Estimates, from a fitted model

# ML-estimated shear modulus [GPa]; ML-estimated bulk modulus [GPa]; ML-estimated enthalpy of formation from the elements [eV/at.]
Cs7Zr6F31 11.9, 21, -3.77
GdDyInCu2 31.3, 72, -0.44
ordered Si0.5Sn0.5SO3 17.2, 24, -1.78
P2BS 35.9, 43, -0.39
As0.97Si0.03 24.2, 39, -0.01
WLi6I2O5 19.6, 35, -2.05
Sn0.2Si0.8C1.017Cu0.015 153, 190, -0.13
Ba6ZrO8 40.7, 80, -3.11
Se0.03S0.97O2 5.8, 9, -1.12
O4S0.25N0.75 5.1, 9, -0.10
InCo4Rh 64, 170, -0.05
ScBr3 (scandium bromide) 10.0, 15, -1.99
Ta0.9Re0.1 84, 220, -0.10
SmO3Ru 66, 180, -2.48
GeB6 60, 130, 0.26
Cs15Fe2N3Cl12 6.8, 17, -1.62
ZnFe2N2H2O10 (P2_1/c, monoclinic) 28.0, 65, -1.01
Ba0.92Ni4Sb7.46Sn4.54 43.2, 80, -0.30
Ta2AlN 112, 230, -0.77
YGe2 32.5, 76, -0.66
SrCdGe2As4 (I-4) 23.3, 51, -0.37
HfV3P3O17 35.9, 47, -2.60
Nd0.96Eu0.04O0.96 69, 130, -3.04
Gd2SrBi2O7 43.9, 90, -2.62
Cs3CeAg3Cl9 8.6, 24, -1.83
La3Br15Au2 8.0, 18, -1.44
NiAlRh2 81, 210, -0.56
Sm3Ga2Co 31.9, 69, -0.57
La2AlCoS6 33.2, 74, -1.75
BaPr2Al2O7 96, 150, -3.60
V5Ga6 82, 140, -0.27
Na0.968Ca0.02Al0.98Mg0.032Si2O6 85, 140, -3.16